Rough figures, taken from calculations and perturbed at random.

According to approximate PBE0, the (+2/0) defect level above the top of the valence band for the La$_{\mathrm{Hf}}$-Si$_{\mathrm{Hf}}$ complex in monoclinic HfO$_{2}$ (P2$_{1}$/c) (remark: the host may rearrange around La_Hf–Si_Hf(+2)) equals about 0.38 eV.
Modelling Ru$_{\mathrm{i}}$ migration in hexagonal BN (singly positive, unpaired electrons: 1) (remark: If the spin changes on the way, to 3 unpaired electrons, the barrier in r2SCAN could be as low as 1.15 eV; If the spin changes on the way, to 3 unpaired electrons, the barrier in HSE06 could be as low as 1.23 eV) with approximate r²SCAN, one finds that the migration barrier within the (0 0 1) plane is 1.2 eV.
Modelling the Be$_{\mathrm{Ga}}$-H$_{\mathrm{i}}$ complex in monoclinic Ga$_{2}$O$_{3}$ with approximate HSE, one finds that the binding energy E$_{b}$ for neutral pair from neutral constituents (> 0 is attractive) is 4.02 eV.
In the case of the junction between Si$_{0.03125}$Ge$_{0.875}$Sn$_{0.09375}$ and Ge grown on Ge(001), the ΔE$_{v}$ (Si$_{0.03125}$Ge$_{0.875}$Sn$_{0.09375}$ relative to Ge) from approximate HSE06 + spin-orbit coupling is 0.13 eV.
What does approximate PBE0 give for the (+1/0) defect level above the top of the valence band of F on O's site next to Li on Ga's site in beta-Ga2O3 (C2/m)? about 1.69 eV.
In the approximate HSE description of the Mg$_{\mathrm{Ti}}$-Y$_{\mathrm{Ti}}$ complex in anatase TiO$_{2}$ (I4$_{1}$/amd) (remark: the host may rearrange around Mg_Ti–Y_Ti(+1); a lower state of Mg_Ti–Y_Ti(+1) may be missing; the host may rearrange around Mg_Ti(+2); the host may rearrange around Y_Ti(+1)), the binding energy E$_{b}$ for Fermi level at the host's own trapped hole's level (> 0 is attractive) is about 0.9 eV.
Question: For ZrB$_{2}$ on top of Si(110) (remark: this method failed its lab check), what is the Schottky barrier to the conduction band in approximate r2SCAN with HSE06 band edges? Answer: 0.18 eV.
According to approximate r²SCAN, the grain boundary segregation free energy for Ga in the Au matrix (T = 650 K) equals about -0.6 eV.
Modelling the Bi$_{\mathrm{Ge}}$-O$_{\mathrm{i}}$ complex in Ge-I (remark: the host may rearrange around Bi_Ge–O_i(-1)) with approximate r²SCAN, one finds that the metastable (0/-1) defect level above the top of the valence band is 0.05 eV.
We report the approximate HSE E$_{seg}$ (relative to bulk Al$_{0.25}$Ga$_{0.75}$As) for Sc in place of Al or Ga at the interface of Al0.25Ga0.75As on GaAs(001) (1.56×10¹⁴ per cm²) as about 0.04 eV.
Estimated ΔE$_{v}$ (In$_{0.1875}$Ga$_{0.8125}$As relative to In$_{0.3125}$Al$_{0.6875}$As) for the junction between InGaAs (18.75% In) and InAlAs (31.25% In) grown on AlAs(110) (approximate HSE06 + spin-orbit coupling): about 0.3 eV.
This section concerns Gd$_{3}$Si$_{5}$ on top of InGaP$_{2}$(001) (remark: this method failed a lab check: a barrier's change between two contacts on one III–V crystal; this method failed a lab check: a barrier's change between two nitrides or other such compounds on Si or Ge; 4f levels left out), whose Schottky barrier to the conduction band in approximate r2SCAN with HSE06 band edges is 0.26 eV.
The entry for Al$_{\mathrm{i}}$ migration in orthorhombic Si$_{2}$N$_{2}$O (singly positive) records the approximate r²SCAN upper bound on the 3D migration barrier as about 3.1 eV.
The approximate HSE data give the transfer energy from bulk Si to bulk Ge for interstitial Li at the Ge/Si(110) interface (1.59×10¹⁴ per cm²) as about 0.0 eV.
